Estimates for ideal, clean interfaces

At the surrogate r2SCAN+rVV10 level, NbRh3(110) on top of MgGeP2(100) (remark: this method failed a lab check: work of separation) shows a work of separation of 3.37 J/m². At the surrogate r2SCAN+rVV10 level, Pnma Co2Si(100) on I4/m Ti5Te4(110) shows a work of separation of 2.66 J/m². According to surrogate r2SCAN+rVV10, Nb(110) on top of YPt3(110) has a work of separation of 5.11 J/m². At the surrogate r2SCAN+rVV10 level, I4/mmm ZrH2(101) on Pm-3m MgAu(110) shows a work of separation of 1.75 J/m². According to surrogate r2SCAN+rVV10, P63mc CdSe(11-20) on I4/mmm Ba4As2O(001) has a work of separation of 0.93 J/m². According to surrogate r2SCAN+rVV10, Pnma Pt2Ge3(100) on P42/nmc HfO2(001) (remark: this method failed a lab check: work of separation) has a work of separation of 0.87 J/m². At the surrogate r2SCAN+rVV10 level, P-3m1 TiSe2(0001) on Fm-3m CoSi2(111) shows a work of separation of 0.57 J/m². At the surrogate r2SCAN+rVV10 level, Zr5Te4(100) on top of Nb3Te(100) shows a work of separation of 1.42 J/m². At the surrogate r2SCAN+rVV10 level, wurtzite CuI(10-10) on top of cubic CdS(111)B shows a work of separation of 0.33 J/m². At the surrogate r2SCAN+rVV10 level, TiSi2(001) (Cmcm) on top of InTaO4(11-1) (remark: this method failed a lab check: work of separation) shows a work of separation of 1.4 J/m². According to surrogate r2SCAN+rVV10, Ir(111) on Ta2Si(112) (CuAl2 structure) (remark: this method has passed no lab check, and failed one on pairs that react) has a work of separation of 5.09 J/m². According to surrogate r2SCAN+rVV10, PtSn(10-10) on top of ZrTe3(10-1) has a work of separation of 0.91 J/m². At the surrogate r2SCAN+rVV10 level, ZrPtGe(001) on top of NbAu2(11-20) shows a work of separation of 3.35 J/m². According to surrogate r2SCAN+rVV10, Pnma IrGe(001) on P-6m2 ZrTe(11-20) has a work of separation of 2.19 J/m². According to surrogate r2SCAN+rVV10, Pd2Si(11-21) on top of LaRh2(111) has a work of separation of 3 J/m². According to surrogate r2SCAN+rVV10, Zr2Si(001) on top of LaRu2(111) has a work of separation of 3.12 J/m².